# Neural-network predictions for real and hypothetical materials (not simulated directly)

According to an ML model of a dielectric-dependent hybrid + spin-orbit coupling, La0.5Y0.5ScO3/NaNbO3 on SrTiO3(001) (remark: this method failed a lab check) has a band offset CBM(NaNbO3) − CBM(La0.5Y0.5ScO3) of -3.10 eV. According to an ML model of a dielectric-dependent hybrid + spin-orbit coupling, the junction between β-(InxGa1−x)2O3 (x = 0.25) and β-Ga2O3, strained to β-Ga2O3 (001) (remark: this method failed a lab check) has a band offset CBM(β-Ga2O3) − CBM(β-In0.5Ga1.5O3) of 0.34 eV. According to an ML model of a dielectric-dependent hybrid + spin-orbit coupling, LaAl0.5In0.5O3/LaAl0.5Y0.5O3 on NdScO3(001) (remark: this method failed a lab check) has a band offset CBM(LaAl0.5Y0.5O3) − CBM(LaAl0.5In0.5O3) of 0.51 eV. At the ML model of a dielectric-dependent hybrid + spin-orbit coupling level, the junction between β-(AlxIn1−x)2O3 (x = 0.75) and β-AlxIn1−xGaO3 (x = 0.5), strained to β-Al1.5Ga0.5O3 (010) (remark: this method failed a lab check) shows a band offset CBM(β-Al0.5In0.5GaO3) − CBM(β-Al1.5In0.5O3) of -0.96 eV. According to an ML model of a dielectric-dependent hybrid + spin-orbit coupling, the junction between β-Al0.25In0.25Ga1.5O3 and β-AlGaO3, strained to β-Al0.75Ga1.25O3 (−201) (remark: this method failed a lab check) has a band offset CBM(β-AlGaO3) − CBM(β-Al0.25In0.25Ga1.5O3) of 0.80 eV. According to an ML model of a dielectric-dependent hybrid + spin-orbit coupling, the junction between β-(InxGa1−x)2O3 (x = 0.125) and β-(AlxGa1−x)2O3 (x = 0.625), strained to β-Al0.75In0.25GaO3 (010) (remark: this method failed a lab check) has a band offset CBM(β-Al1.25Ga0.75O3) − CBM(β-In0.25Ga1.75O3) of 1.53 eV. At the ML model of a dielectric-dependent hybrid + spin-orbit coupling level, AgNbO3/K0.5Ag0.5NbO3 on LSAT(001) (remark: this method failed a lab check) shows a band offset CBM(K0.5Ag0.5NbO3) − CBM(AgNbO3) of 0.02 eV. At the ML model of a dielectric-dependent hybrid + spin-orbit coupling level, the junction between LaAlxSc1−xO3 (x = 0.25) and BaxCa1−xTiO3 (x = 0.5), strained to LaScO3 (001) (remark: this method failed a lab check) shows a band offset CBM(Ba0.5Ca0.5TiO3) − CBM(LaAl0.25Sc0.75O3) of -2.74 eV.